Pb<sub>2</sub>O<sub>3</sub>(10-1) with a RuO<sub>2</sub>(100) overlayer by ML-r2SCAN+rVV10 with HSE06 band edges (remark: this method failed a lab check) => p-type SBH 1.5 eV
ZrS<sub>2</sub>(0001) with a β-MoTe<sub>2</sub>(001) overlayer by ML-r2SCAN+rVV10 with HSE06 band edges (remark: this method failed a lab check) => p-type SBH 1.4 eV
KMnF<sub>3</sub>(110) with a TaN(11-20) [P-6m2] overlayer by ML-r2SCAN+rVV10 with HSE06 band edges (remark: this method failed a lab check) => p-type SBH 3.0 eV
HoRh(110)/Tl₂PtCl₆(110) interface by ML-r2SCAN+rVV10 with HSE06 band edges (remark: this method failed a lab check; 4f levels left out) => p-type SBH 2.4 eV
SrAs(10-10) with a Ta(110) overlayer by ML-r2SCAN+rVV10 with HSE06 band edges (remark: this method failed a lab check) => p-type SBH 0.8 eV
P-6m2 MoC(10-10) on P-1 HfZrO4(101) [baddeleyite (-101)] by ML-r2SCAN+rVV10 with HSE06 band edges (remark: this method failed a lab check) => p-type SBH 3.3 eV
AlInN<sub>2</sub>(100) [wurtzite (11-20)] with a Mo<sub>3</sub>Si(110) overlayer by ML-r2SCAN+rVV10 with HSE06 band edges (remark: this method failed a lab check) => p-type SBH 2.1 eV
Fm-3m Pt(100) on Pbca ZnAs(010) by ML-r2SCAN+rVV10 with HSE06 band edges (remark: this method failed a lab check) => p-type SBH 0.2 eV
LiAlSi(100) with a Pt(100) overlayer by ML-r2SCAN+rVV10 with HSE06 band edges (remark: this method failed a lab check) => p-type SBH 0.2 eV
cubic C(110) with a TiRu(110) overlayer by ML-r2SCAN+rVV10 with HSE06 band edges (remark: this method failed a lab check) => p-type SBH 1.0 eV
CaZn<sub>2</sub>P<sub>2</sub>(0001) with a MoP(10-10) overlayer, fit 3 by ML-r2SCAN+rVV10 with HSE06 band edges (remark: this method failed a lab check) => p-type SBH 0.4 eV
TiO<sub>2</sub>(100) [P4<sub>2</sub>/mnm] with a TaC(100) overlayer by ML-r2SCAN+rVV10 with HSE06 band edges (remark: this method failed a lab check) => p-type SBH 2.9 eV
tetragonal GeO<sub>2</sub>(110) with a PtSi(101) overlayer by ML-r2SCAN+rVV10 with HSE06 band edges (remark: this method failed a lab check) => p-type SBH 3.3 eV
Cu<sub>2</sub>ZnSnSe<sub>4</sub>(100) with a LaRh<sub>2</sub>(100) overlayer by ML-r2SCAN+rVV10 with HSE06 band edges (remark: this method failed a lab check) => p-type SBH 0.6 eV
La<sub>2</sub>O<sub>2</sub>Se(01-11) with a V<sub>3</sub>Sn(100) overlayer by ML-r2SCAN+rVV10 with HSE06 band edges (remark: this method failed a lab check) => p-type SBH 2.5 eV
Pr<sub>2</sub>O<sub>2</sub>S(01-11) with an In(101) overlayer by ML-r2SCAN+rVV10 with HSE06 band edges (remark: this method failed a lab check; 4f levels left out) => p-type SBH 2.6 eV
Bi<sub>2</sub>In<sub>4</sub>S<sub>9</sub>(001) with an AuSn(10-11) overlayer by ML-r2SCAN+rVV10 with HSE06 band edges (remark: this method failed a lab check) => p-type SBH 1.7 eV
CaMoO<sub>4</sub>(101) with a V<sub>3</sub>Si(110) overlayer by ML-r2SCAN+rVV10 with HSE06 band edges (remark: this method failed a lab check) => p-type SBH 4.4 eV
P6/mmm SrAg5(0001) on F-43m BP(110) by ML-r2SCAN+rVV10 with HSE06 band edges (remark: this method failed a lab check) => p-type SBH 0.6 eV
P63/mmc Mg(0001) on Pm-3m BaSnO3(100), fit 2 by ML-r2SCAN+rVV10 with HSE06 band edges (remark: this method failed a lab check) => p-type SBH 3.4 eV
SnO(001) with a HfTe<sub>5</sub>(010) overlayer by ML-r2SCAN+rVV10 with HSE06 band edges (remark: this method failed a lab check) => p-type SBH 0.2 eV
CuBSe<sub>2</sub>(110) with a PtGe(001) overlayer by ML-r2SCAN+rVV10 with HSE06 band edges (remark: this method failed a lab check) => p-type SBH 0.7 eV
Pnma TiB(101) on P63/mmc InGaO3(0001) by ML-r2SCAN+rVV10 with HSE06 band edges (remark: this method failed a lab check) => p-type SBH 3.6 eV
PtS(110) with a Pb(100) overlayer by ML-r2SCAN+rVV10 with HSE06 band edges (remark: this method failed a lab check) => p-type SBH 0.7 eV